Read every value below as a machine-learned estimate of what the stated method would give, not as a calculation or measurement. Some random noise has been added.

Next is the Pb(111)/rutile-type MgF2(110) interface with O at a dose of 5.1e14 cm^-2 (remark: this method failed a lab check: a work of adhesion's change between two substrates), where ML-predicted r2SCAN+rVV10 puts the interfacial work of separation (both surfaces relaxed, impurity retained by the one that binds it more strongly) at 0.7 J/m².
In ML-predicted r2SCAN+rVV10, the relaxed adhesion energy (work per area to split the interface, minimized over which surface keeps the impurity) associated with Ta(110) bonded to wurtzite-type BeO(11-20) with 10.7 atoms of S per square nanometre in between (remark: this method failed a lab check: a work of adhesion's change between two substrates) is 0.37 J/m2.
With the ML-predicted r2SCAN+rVV10 functional, the relaxed work of adhesion for the interface between RuAl(110) and YF3(001) (β-YF3 structure) containing O at 12.6 atoms per nm² (remark: this method failed a lab check: a work of adhesion's change between two substrates) works out to 1.0 J/m².
The work of separation after relaxation for Ag(001) on rutile-type SnO2(101) with an amount of Cr equivalent to 2/3 ML between them (remark: this method failed a lab check: a work of adhesion's change between two substrates), according to ML-predicted r2SCAN+rVV10, is about 1.4 J/m².
Turning to a film of Ni(111) on cubic perovskite-type KTaO3(110) with 0.56 ML of Cl at the interface (remark: this method failed a lab check: a work of adhesion's change between two substrates), the ML-predicted r2SCAN+rVV10 relaxed work of separation (cost per unit area of detaching the film, with the impurity on the more favourable face) amounts to 0.4 J/m2.
The ML-predicted r2SCAN+rVV10 data give the relaxed separation work (lower of the values for leaving the impurity on the film or on the substrate) for Mg(0001) on B-ended aluminium diboride-type ScB2(11-21) with 8.0 atoms/nm² of H trapped beneath the film (remark: this method has passed no lab check, and failed one on pairs that react) as 1.5 J/m².
In the case of the Al(001)/TiO2(110) (rutile structure) stack with 12.5 C atoms per square nanometre between the layers (remark: not checked against measurements), the work of separation from ML-predicted r2SCAN is 1.0 J/m².
Q: What is the ML-predicted r2SCAN relaxed separation energy per unit area for Zn(0001) deposited over an amount of C equivalent to 0.21 ML on AlF3(11-20) (rhombohedral trifluoride structure) (remark: not checked against measurements)? A: about 0.22 J/m2.
According to ML-predicted r2SCAN+rVV10, the separation energy per unit area (after relaxation, impurity kept on the side that minimizes the energy) for Pt(111) on scheelite-type SrMoO4(001) with 13.8 atoms/nm² of Mn between them (remark: this method failed a lab check: a work of adhesion's change between two substrates) equals 1.7 J/m².
